Output of a DFT surrogate for real and hypothetical materials (not first-principles results):

non-crystalline GaAsTeSe (atomic ratio Ga:As:Te:Se = 4:14:5:77)
functional: an ML model of a learned potential
density (d): 4.32 g/cm³

non-crystalline Ga21.5Al15.2Ta2.3O60.9
functional: an ML model of a learned potential
density (d): 4.14 g/cm³

amorphous Sb7Si8Te85
functional: an ML model of a learned potential
density (d): 5.55 g/cm³

amorphous Ta90Sr10 oxide
functional: an ML model of a learned potential
density (d): 6.09 g/cm³

non-crystalline Si24.2Mg13.6O62.1
functional: an ML model of a learned potential
density (d): 2.45 g/cm³

non-crystalline Zn23.2La21.4O55.4
functional: an ML model of a learned potential
density (d): 5.24 g/cm³

amorphous Ge18As24Te58
functional: an ML model of a learned potential
density (d): 5.21 g/cm³

amorphous Al73Si22Y5 oxide
functional: an ML model of a learned potential
density (d): 2.90 g/cm³